Neither calculated nor measured, every value below is a machine-learned model's estimate of what the named method would find. Some random noise has been added.

For a complex of vanadium in an interstitial position and C on the O site in α-quartz GeO$_2$, estimated HSE06 gives the binding energy (neutral pair from neutral constituents, positive means attraction) as 5.7 eV.
In this work, the association energy (neutral pair from neutral constituents, > 0 is attractive) for the complex formed by Pt in an interstitial position and a H dopant on an O site (Pt_i–H_O) in wurtzite ZnO (P6_3mc) at the estimated HSE06 level is 3.0 eV.
The value we adopt for the estimated HSE06 neutral-pair binding energy (positive when the pair is more stable than its separate neutral parts) of a pair of adjacent defects in WS₂ monolayer comprising the F-on-S substitution and a single Co adatom is 1.1 eV.
The estimated HSE06 result for the binding energy Eb (isolated defects minus complex) for neutral defects of the antimony–lithium complex (Sb_Ga–Liᵢ) in cubic gallium arsenide is about 0.3 eV.
Based on estimated HSE06, the binding energy (positive = bound) for neutral pair from neutral constituents for Ag on C's site next to Mo on C's site in C (Fd-3m) is estimated at about 0.37 eV.
In the case of a complex of F on the S sublattice and the Na adatom at nearest-neighbour separation in WS₂ monolayer, the pair stabilization energy (energy saved by combining two neutral defects into a neutral complex) from estimated HSE06 is 1.5 eV.
The predicted binding energy (positive if they attract) (between neutral defects) for a vacancy of Te next to interstitial Ta in ZnTe (F-43m), using estimated HSE06, is about 2.0 eV.
Note that the estimated HSE06 binding energy (positive if they attract) (between neutral defects) for the As–Mo complex (AsZr–MoZr) in baddeleyite (zirconium oxide) is 4.7 eV.
With exchange and correlation described by estimated HSE06, the pairing energy for neutral defects (energy cost of separating the pair) for the F–Pt complex (F<sub>i</sub>–Pt<sub>i</sub>) in rutile tin dioxide is 3.18 eV.
The binding energy (positive if they attract) (between neutral defects) that estimated HSE06 assigns to a defect pair of interstitial C and substitutional Br on the As site in AlAs is 2.0 eV.
